Estimates, from a fitted model

Columns: ML-estimated thermal conductivity [W m⁻¹ K⁻¹]; ML-estimated formation enthalpy [eV/atom]; ML-estimated melting temperature [kelvin]; ML-estimated Young modulus [gigapascals]; ML-estimated volume per atom [Å³]
Zr0.7Y0.3O1.926 = 3.02, -3.8, 2557, 220, 12.22
Er2.7Sc0.3Al5O12 = 6.9, -3.7, 2181, 270, 10.65
Pr2Te2S = 1.20, -1.9, 1792, 70, 30.0
NiTi2S5 = 2.58, -1.2, 1355, 100, 17.02
RbZn3Cl7 = 0.83, -1.6, 626, 21, 26.6
HfMgBi = 9.0, -0.40, 1512, 90, 23.7
ZrSe5 = 2.14, -0.77, 950, 32, 25.7
Cd0.93Be0.07Te = 2.28, -0.49, 1234, 40, 32.4
ScAgTe2 = 1.00, -0.9, 1322, 54, 26.8
CoBi = 15.9, 0.10, 1178, 140, 18.64
Pb0.94Ti0.06O2 = 7.4, -1.1, 1348, 130, 13.69
I0.04Re1.96O7 = 3.92, -1.5, 600, 46, 14.74
Ba2MoCuO6 = 2.31, -2.4, 1801, 150, 13.32
Al0.92Co0.08F3 = 6.9, -3.8, 1126, 120, 11.19
Nb2PdS6 = 13.0, -0.9, 1448, 63, 18.96
YbMg2As2 = 3.57, -1.1, 1733, 100, 23.1
NiIr2Se4 = 1.96, -0.34, 1279, 100, 18.02
Hg2SeTe = 1.04, -0.19, 974, 38, 30.7
AgRhSnSe4 = 0.92, -0.43, 1099, 55, 22.7
LiGa2AgS4 = 1.86, -0.9, 1219, 60, 20.6
CsK2ZrF7 = 0.84, -3.6, 1041, 36, 18.31
Ca0.22Mg0.78CO3 = 3.62, -2.3, 1234, 120, 10.12
Yb0.04Sc0.96BO3 = 17.9, -3.4, 1940, 210, 10.18
Ta2Cd0.6Sn0.4S6 = 1.66, -0.9, 1394, 62, 21.6